Estimated by a model fitted to DFT

Task: estimate the ML-estimated HSE06 result for Sn on Zr's site next to W on Zr's site in monoclinic ZrO2 [P21/c].
Answer: Eb (energy released on pairing) for Sn_Zr (q = -2) + W_Zr (q = -1) -> (Sn_Zr-W_Zr) (q = -3) -0.25 eV

Q: What does ML-estimated HSE06 give for a defect pair of interstitial cobalt and nitrogen incorporated on the oxygen sublattice (Co_i–N_O) in rutile (titanium dioxide)?
A: The Eb (energy released on pairing) for neutral pair from neutral constituents is 2.19 eV.

Task: estimate the estimated HSE06 result for a defect pair of yttrium incorporated on the zinc sublattice and tantalum incorporated on the gallium sublattice (Y_Zn–Ta_Ga) in IGZO [P2/m] (ordered alloy).
Answer: Eb (energy released on pairing) for Ta_Ga (q = +2) + Y_Zn (q = +1) -> (Ta_Ga-Y_Zn) (q = +3) -0.42 eV

Q: What does ML-predicted HSE06 give for a defect pair of interstitial fluorine and a carbon monovacancy (F_i–V_C) in 4H-silicon carbide [P63mc]?
A: The Eb (energy released on pairing) for V_C (q = +1) + F_i (q = +1) -> (V_C-F_i) (q = +2) is 3.11 eV.

Q: What does ML-estimated HSE06 give for a defect pair of nitrogen incorporated on the oxygen sublattice and boron incorporated on the zirconium sublattice (N_O–B_Zr) in HZO [Pc] (ordered alloy)?
A: The Eb (energy released on pairing) for EF = Ev + Eg/2 is 0.19 eV.

Task: estimate the surrogate HSE06 result for a vacancy of Ca next to interstitial N in CaF2 [Fm-3m].
Answer: Eb (energy released on pairing) for EF = Ev + Eg/2 0.82 eV

Task: estimate the ML-estimated HSE06 result for a defect pair of tantalum incorporated on the silicon sublattice and tin incorporated on the germanium sublattice (Ta_Si–Sn_Ge) in zinc-blende SiGe (ordered alloy).
Answer: Eb (energy released on pairing) for Sn_Ge (q = 0) + Ta_Si (q = +1) -> (Sn_Ge-Ta_Si) (q = +1) 0.21 eV

Task: estimate the ML-predicted HSE06 result for Zr on Ce's site next to interstitial Mn in ceria (CeO2) [Fm-3m].
Answer: Eb (energy released on pairing) for EF = Ev + Eg/2 0.83 eV